Learned estimates of DFT results for possibly hypothetical materials (not first-principles results):

ML-r2SCAN+rVV10 gives Tl(0001) on HfO2(210) (polar orthorhombic hafnia structure) an interfacial distance of 2.21 Å.
ML-r2SCAN+rVV10 predicts that a film of Bi (0001) on Sr-terminated SrZrO3 (101) (orthorhombic perovskite type) has an interfacial distance of 3.05 Å.
ML-r2SCAN+rVV10 gives a film of Ta (110) on Si-terminated V3Si (111) (A15 type) an interfacial distance of 1.72 Å.
ML-r2SCAN+rVV10 gives a film of Ca (001) on ZrSi (210) (FeB type) an interfacial distance of 2.23 Å.
ML-r2SCAN+rVV10 gives Sn(100) on TiC(110) (rock salt structure) an interfacial distance of 2.00 Å.
ML-r2SCAN+rVV10 predicts that In(101) on Ta-ended Ta2N(10−11) (ε-Fe2N structure) has an interfacial distance of 1.57 Å.
ML-r2SCAN+rVV10 predicts that a film of In (101) on Ca-terminated CaTiO3 (010) (orthorhombic perovskite type) has an interfacial distance of 2.69 Å.
ML-r2SCAN+rVV10 gives a film of Cu (001) on VC (001) (rock salt type) an interfacial distance of 1.96 Å.
ML-r2SCAN+rVV10 predicts that Sb(0001) on MoB(110) (α-MoB structure) has an interfacial distance of 2.05 Å.
ML-r2SCAN+rVV10 predicts that Pb(111) on AlF3(10−10) (rhombohedral trifluoride structure) has an interfacial distance of 2.98 Å.
ML-r2SCAN+rVV10 gives a film of Ir (001) on Zr-terminated ZrB2 (0001) (aluminium diboride type) an interfacial distance of 2.28 Å.
ML-r2SCAN+rVV10 predicts that a film of Ir (111) on V2C (110) (ζ-Fe2N type) has an interfacial distance of 1.78 Å.